Surrogate-model predictions

formula	symmetry	system	functional	remark	result
wurtzite GaN	P63mc	interstitial Be next to interstitial H	ML-estimated HSE	shallow levels aren't counted	(3+/+) defect level below the bottom of the conduction band 1.76 eV
anatase (titania)	-	Y at the Ti position paired with C at the Ti position	ML-estimated HSE	shallow levels aren't counted	(0/-) defect level below the bottom of the conduction band 2.37 eV
alpha-stannous oxide	#129	Li interstitial defect paired with Mg at the Sn position	ML-estimated HSE	shallow levels aren't counted	(+/-) defect level below the bottom of the conduction band 0.42 eV
aluminium nitride	-	In at the Al position paired with Ga at the N position	ML-predicted HSE	shallow levels aren't counted	(2+/+) defect level below the bottom of the conduction band 4.02 eV